Surrogate-model predictions for possibly hypothetical materials

Task: estimate the ML-r²SCAN with HSE06's shift result for non-crystalline Ti₁₃.₂Si₁₁.₉Nb₇.₁O₆₇.₈ (remark: a learned potential made the glass; this method failed a lab check).
Answer: estimated Tauc band gap 4.37 eV

Q: What does ML-r²SCAN with HSE06's shift give for non-crystalline AgBiSe (atomic ratio Ag:Bi:Se = 45:43:12) (remark: a learned potential made the glass; this method failed a lab check)?
A: The estimated Tauc band gap is 1.06 eV.

Task: estimate the ML-r²SCAN with HSE06's shift result for non-crystalline Hf₁₅.₈Al₁₂.₁Zr₇.₉Y₁.₉O₄₉.₈N₁₂.₅ (remark: a learned potential made the glass; this method failed a lab check).
Answer: estimated Tauc band gap 3.98 eV

Q: What does ML-r²SCAN with HSE06's shift give for non-crystalline GeTeSe (atomic ratio Ge:Te:Se = 32:49:19) (remark: a learned potential made the glass; this method failed a lab check)?
A: The estimated Tauc band gap is 0.69 eV.

Task: estimate the ML-r²SCAN with HSE06's shift result for non-crystalline Si₁₆.₂Mg₁₂.₈Ti₈.₆O₆₂.₄ (remark: a learned potential made the glass; this method failed a lab check).
Answer: estimated Tauc band gap 4.53 eV

Task: estimate the ML-r²SCAN with HSE06's shift result for non-crystalline Si₃₀Li₆.₆O₆₃.₄ (remark: a learned potential made the glass; this method failed a lab check).
Answer: estimated Tauc band gap 7.29 eV

Task: estimate the ML-r²SCAN with HSE06's shift result for non-crystalline Si₁₅.₉Al₁₂.₄Ge₇.₁O₆₄.₆ (remark: a learned potential made the glass; this method failed a lab check).
Answer: estimated Tauc band gap 5.36 eV

Task: estimate the ML-r²SCAN with HSE06's shift result for non-crystalline Hf₂₄Sc₁₁.₆Si₁.₉O₄₈.₇N₁₃.₇ (remark: a learned potential made the glass; this method failed a lab check).
Answer: estimated Tauc band gap 3.91 eV

Task: estimate the ML-r²SCAN with HSE06's shift result for non-crystalline Hf₂₇.₇Te₅.₇O₆₆.₇ (remark: a learned potential made the glass; this method failed a lab check).
Answer: estimated Tauc band gap 4.33 eV

Task: estimate the ML-r²SCAN with HSE06's shift result for non-crystalline Nb₁₉.₅Te₇.₅Zr₃O₆₉.₉ (remark: a learned potential made the glass; this method failed a lab check).
Answer: estimated Tauc band gap 3.89 eV

Task: estimate the ML-r²SCAN with HSE06's shift result for non-crystalline GeTeSe (atomic ratio Ge:Te:Se = 14:40:46) (remark: a learned potential made the glass; this method failed a lab check).
Answer: estimated Tauc band gap 0.95 eV

Q: What does ML-r²SCAN with HSE06's shift give for a-WTaAs (atomic ratio W:Ta:As = 51:12:37) (remark: a learned potential made the glass; this method failed a lab check)?
A: The estimated Tauc band gap is 2.48 eV.

Q: What does ML-r²SCAN with HSE06's shift give for non-crystalline B₁₄.₈Y₁₂.₇Zr₇.₆Si₇.₂O₃₁.₁N₂₆.₅ (remark: a learned potential made the glass; this method failed a lab check)?
A: The estimated Tauc band gap is 3.78 eV.

Task: estimate the ML-r²SCAN with HSE06's shift result for non-crystalline InSe (atomic ratio In:Se = 41:59) (remark: a learned potential made the glass; this method failed a lab check).
Answer: estimated Tauc band gap 1.23 eV

Task: estimate the ML-r²SCAN with HSE06's shift result for non-crystalline Ge₂₈.₁Ca₇.₉O₆₄ (remark: a learned potential made the glass; this method failed a lab check).
Answer: estimated Tauc band gap 4.42 eV

Q: What does ML-r²SCAN with HSE06's shift give for non-crystalline Si₂₆.₆B₆.₇Ba₁.₈O₆₅ (remark: a learned potential made the glass; this method failed a lab check)?
A: The estimated Tauc band gap is 7.36 eV.

Task: estimate the ML-r²SCAN with HSE06's shift result for non-crystalline Ti₁₈.₁Nb₁₀.₈Ba₃.₉O₆₇.₂ (remark: a learned potential made the glass; this method failed a lab check).
Answer: estimated Tauc band gap 4.15 eV

Task: estimate the ML-r²SCAN with HSE06's shift result for amorphous B91Si9 oxide (remark: a learned potential made the glass; this method failed a lab check).
Answer: estimated Tauc band gap 8.03 eV

Q: What does ML-r²SCAN with HSE06's shift give for non-crystalline Hf₁₀.₄Si₁₀.₇Ta₁₀.₄O₆₈.₄ (remark: a learned potential made the glass; this method failed a lab check)?
A: The estimated Tauc band gap is 5.11 eV.

Q: What does ML-r²SCAN with HSE06's shift give for amorphous W28Nb27O25Y20 oxide (remark: a learned potential made the glass; this method failed a lab check)?
A: The estimated Tauc band gap is 4.26 eV.

Q: What does ML-r²SCAN with HSE06's shift give for non-crystalline Nb₁₇.₇Ti₉Mg₅.₅O₆₇.₈ (remark: a learned potential made the glass; this method failed a lab check)?
A: The estimated Tauc band gap is 4.18 eV.

Q: What does ML-r²SCAN with HSE06's shift give for non-crystalline Ga₁₄.₉Ta₁₃.₄Zn₈O₆₃.₈ (remark: a learned potential made the glass; this method failed a lab check)?
A: The estimated Tauc band gap is 4.64 eV.

Task: estimate the ML-r²SCAN with HSE06's shift result for amorphous Ta18Sb13S60Se9 (remark: a learned potential made the glass; this method failed a lab check).
Answer: estimated Tauc band gap 1.82 eV

Q: What does ML-r²SCAN with HSE06's shift give for non-crystalline Si₂₉.₉Ba₁₀.₈Mg₂.₆O₂₃.₂N₃₃.₄ (remark: a learned potential made the glass; this method failed a lab check)?
A: The estimated Tauc band gap is 4.29 eV.

Task: estimate the ML-r²SCAN with HSE06's shift result for amorphous Zr0.6Bi0.33Al0.07O1.8 (remark: a learned potential made the glass; this method failed a lab check).
Answer: estimated Tauc band gap 3.87 eV

Q: What does ML-r²SCAN with HSE06's shift give for amorphous B30Te70 (remark: a learned potential made the glass; this method failed a lab check)?
A: The estimated Tauc band gap is 1.00 eV.

Task: estimate the ML-r²SCAN with HSE06's shift result for amorphous Ge35Si12S37Te16 (remark: a learned potential made the glass; this method failed a lab check).
Answer: estimated Tauc band gap 0.91 eV

Task: estimate the ML-r²SCAN with HSE06's shift result for amorphous Ge15As3Sr70S12 (remark: a learned potential made the glass; this method failed a lab check).
Answer: estimated Tauc band gap 1.75 eV

Task: estimate the ML-r²SCAN with HSE06's shift result for a-MgGeAs (atomic ratio Mg:Ge:As = 68:11:21) (remark: a learned potential made the glass; this method failed a lab check).
Answer: estimated Tauc band gap 1.85 eV

Q: What does ML-r²SCAN with HSE06's shift give for non-crystalline GeSbSe (atomic ratio Ge:Sb:Se = 35:37:28) (remark: a learned potential made the glass; this method failed a lab check)?
A: The estimated Tauc band gap is 0.32 eV.

Task: estimate the ML-r²SCAN with HSE06's shift result for non-crystalline Ti₂₇Ge₃.₃Ta₂.₆O₆₇.₁ (remark: a learned potential made the glass; this method failed a lab check).
Answer: estimated Tauc band gap 4.08 eV

Q: What does ML-r²SCAN with HSE06's shift give for non-crystalline Ge₂₀.₉Sn₅.₇Zr₅.₁Y₂O₆₆.₃ (remark: a learned potential made the glass; this method failed a lab check)?
A: The estimated Tauc band gap is 4.24 eV.